{"compound": "amorphous 62.7SiO2–20.5Nb2O5–16.9ZnO (mol%)", "method": "ML-r2SCAN+rVV10", "remark": "a learned potential made the glass", "formation energy [eV/atom]": -2.8}
{"compound": "amorphous Ge8Nb51S41", "method": "ML-r2SCAN+rVV10", "remark": "a learned potential made the glass", "formation energy [eV/atom]": -0.8}
{"compound": "amorphous Hf0.6Sc0.24Sr0.16O0.807N0.609", "method": "ML-r2SCAN+rVV10", "remark": "a learned potential made the glass", "formation energy [eV/atom]": -2.8}
{"compound": "amorphous 92.3Al2O3–7.7HfO2 (mol%)", "method": "ML-r2SCAN+rVV10", "remark": "a learned potential made the glass", "formation energy [eV/atom]": -3.2}
{"compound": "amorphous Si81Y10Fe9 oxide", "method": "ML-r2SCAN+rVV10", "remark": "a learned potential made the glass", "formation energy [eV/atom]": -3.0}
{"compound": "amorphous 67.5SiO2–14.2Ta2O5–14.2MgO–4.1Ga2O3 (mol%)", "method": "ML-r2SCAN+rVV10", "remark": "a learned potential made the glass", "formation energy [eV/atom]": -2.9}
{"compound": "amorphous As44Sb7Hf49", "method": "ML-r2SCAN+rVV10", "remark": "a learned potential made the glass", "formation energy [eV/atom]": -0.8}
{"compound": "amorphous Nb43Se57", "method": "ML-r2SCAN+rVV10", "remark": "a learned potential made the glass", "formation energy [eV/atom]": -0.7}
{"compound": "amorphous Ge35As12Te20Se33", "method": "ML-r2SCAN+rVV10", "remark": "a learned potential made the glass", "formation energy [eV/atom]": 0.0}
{"compound": "amorphous 79.5BaO–20.5Nb2O5 (mol%)", "method": "ML-r2SCAN+rVV10", "remark": "a learned potential made the glass", "formation energy [eV/atom]": -3.1}
{"compound": "amorphous 48.1ZrO2–35TiO2–9.3La2O3–7.7WO3 (mol%)", "method": "ML-r2SCAN+rVV10", "remark": "a learned potential made the glass", "formation energy [eV/atom]": -3.5}
{"compound": "amorphous 77SiO2–16CaO–7MgO (mol%)", "method": "ML-r2SCAN+rVV10", "remark": "a learned potential made the glass", "formation energy [eV/atom]": -3.0}